Estimated by a model fitted to DFT

compound & symmetry & system & theory & migration barrier [eV] \\
\hline
SiO2 & P3221 & Sb migration by the interstitial mechanism, α-quartz, charge 0 & ML-r2SCAN & 0.64 \\
bulk 2H-WSe2 & - & sulfur interstitial migration, +1 charge state & surrogate r2SCAN & 0.99 \\
ZnTe & - & diffusion of zinc-site titanium via zinc vacancies, -2 charge state & estimated r2SCAN & 1.47 \\
bixbyite Y2O3 & - & scandium interstitial migration, +1 charge state & ML-r2SCAN & 1.65 \\
MgO & - & niobium interstitial migration, +3 charge state & ML-estimated HSE06 & 1.96 \\
polar orthorhombic HfO2 & - & phosphorus interstitial migration, +1 charge state & estimated HSE06 & 1.11 \\
CdTe & - & carbon interstitial migration, neutral & estimated HSE06 & 0.88 \\
In2O3 & Ia-3 & Ge migration by the interstitial mechanism, bixbyite, charge +2 & estimated r2SCAN & 1.23 \\